Estimates from a network trained on simulations for real and hypothetical materials (not calculations).

We ran ML-r2SCAN meta-GGA on the a-ZrO₂–Tl₃Tc interface (remark: a learned potential made the glass; this method failed a lab check) and found that its effective work function is 3.93 eV.